double-layer InSb2S4Cl
functional: ML-r²SCAN+rVV10
remark: this method failed a lab check
work of separation W_sep: 0.412 J/m²

amorphous Ge14Sb8S52Te26
functional: ML-r²SCAN
remark: a learned potential made the glass
static dielectric constant ε0: 13.6

NdPdCu (P-62m)
functional: ML-r²SCAN
electron-phonon resistivity at 300 K: 35.0 micro-ohm cm

Ag(001) on Ga2O3(100) (β-gallia structure)
functional: ML-r²SCAN+rVV10 with HSE06 band edges
Schottky barrier to the conduction band: 0.35 eV

GdClO4·H2O (C2/c)
functional: ML-r²SCAN
predicted electronic band gap: 4.92 eV

Ta2CrPt9 (P4/mmm)
functional: ML-r²SCAN
elastic shear modulus: 110 GPa

Ca2Co4InPt3 (P-4m2)
functional: ML-r²SCAN
intraband plasma frequency: 3.44 eV

Ir3Ni/amorphous HfO2
functional: ML-r²SCAN
remark: a learned potential made the glass; this method failed a lab check
effective work function: 4.68 eV

Te4O9(0001)/WSe2(0001) stack
functional: ML-r²SCAN+rVV10
remark: this method failed a lab check
W_sep: 0.29 J/m²

Ti3As4O12 (I-43d)
functional: ML-r²SCAN
elastic shear modulus: 15.9 GPa

Ag(111) on Al-ended Nb2AlC(0001) (211 MAX structure)
functional: ML-r²SCAN+rVV10
remark: this method failed a lab check
W_sep: 2.64 J/m²

amorphous Ta87Y13 oxide
functional: ML-r²SCAN+rVV10
remark: a learned potential made the glass
ρ: 7.37 g/cm3

Cu6GaLa (P4/mmm)
functional: ML-r²SCAN
intraband plasma frequency: 5.09 eV

CsCuCl2F (Fmmm)
functional: ML-r²SCAN and r²SCAN+rVV10
total (electronic + ionic) dielectric constant: 6.8

W(110) on SnO2(110) (rutile structure)
functional: ML-r²SCAN+rVV10 with HSE06 band edges
Schottky barrier to the conduction band: -0.35 eV

Y2Fe2Sn (C2/c)
functional: ML-r²SCAN
K0: 76 GPa

TaPdAl (P63/mmc)
functional: ML-r²SCAN
predicted electronic band gap: 0.00 eV

Hf5CuN4 (P4/mmm)
functional: ML-r²SCAN
intraband plasma frequency: 4.56 eV

Rh2SnAs (P21), (100) surface plane
functional: ML-r²SCAN+rVV10
γ_surf: 1.20 J/m²

LaTi9Al7CuW6 (Imm2)
functional: ML-r²SCAN
predicted electronic band gap: 0.00 eV

interface of InAs1−xPx (x = 0.0625) with In0.375Ga0.625As0.5Sb0.5 grown on GaSb(110)
functional: ML-HSE06 + SOC
remark: this method failed a lab check
valence band offset Ev(InAs0.9375P0.0625) − Ev(In0.375Ga0.625As0.5Sb0.5): -0.40 eV

amorphous Te78Zn10Hf8Fe4 oxide
functional: ML-r²SCAN
remark: a learned potential made the glass
static dielectric constant ε0: 19.9

Cmcm V2B3(010) on F-43m AlSb(110), fit 2
functional: ML-r²SCAN+rVV10 with HSE06 band edges
remark: this method failed a lab check
Schottky barrier to the conduction band: 1.03 eV

LaAuAl (Imma)
functional: ML-r²SCAN
elastic shear modulus: 35.1 GPa

Co(0001)/W2C(111)
functional: ML-r²SCAN+rVV10
remark: this method failed a lab check
W_sep: 3.82 J/m²

Pb(111)/LiAlO2(100)
functional: ML-r²SCAN+rVV10
remark: this method failed a lab check
W_sep: 0.33 J/m²

amorphous Si44Zr44N12 at 2.359 g/cm³
functional: ML-r²SCAN+rVV10
remark: a learned potential made the glass
E-modulus: 145 GPa

ZnF2(100)/MgF2(100) stack
functional: ML-r²SCAN+rVV10
remark: this method failed a lab check
W_sep: 1.82 J/m²

K2Ca6Si4O15 (P2/c), lithium atom occupying a calcium lattice site, defect formation energy minimized over growth conditions
functional: ML-r²SCAN with HSE06 band edges
remark: further charges may be stable
E_form (EF at midgap): -0.58 eV

double-layer Ta2AgSe4
functional: ML-r²SCAN+rVV10
remark: this method failed a lab check
work of separation W_sep: 0.400 J/m²

NbSi2 on InAlAs2(110)
functional: ML-r²SCAN
specific interface energy γi: 1.51 J/m²

WP2Se7 (P-1)
functional: ML-r²SCAN
average linear thermal expansion coefficient at 300 K: 16.8 ×10⁻⁶ K⁻¹